rhombohedral ZnMnV6 (0001) [R-3m] by ML-DFT (r2SCAN) -> surface energy σ 2.4 J m-2
Ta3I2Br4Cl3O3 [Cm], (40-3) surface by ML-r2SCAN+rVV10 -> surface energy σ 0.2 J m-2
monoclinic CoSr2Si2O7 (11-1) [C2/c] by ML-r2SCAN+U -> surface energy σ 0.9 J m-2
cubic ZrLa7 (331) [Fm-3m] by ML-DFT (PBEsol) -> surface energy σ 0.9 J m-2
orthorhombic Pt3Ru15Ir3CuY20 (101) [Pnma] by ML-DFT (r2SCAN) -> surface energy σ 1.6 J m-2
trigonal V2SnBr6 (10-10) [P321] by ML-r2SCAN+rVV10 -> surface energy σ 0.3 J m-2
SrYAlS4 [P21/m], (100) surface by ML-DFT (r2SCAN) -> surface energy σ 0.5 J m-2
trigonal Ga3In3La2N8 (11-20) [P3c1] by ML-DFT (r2SCAN) -> surface energy σ 1.2 J m-2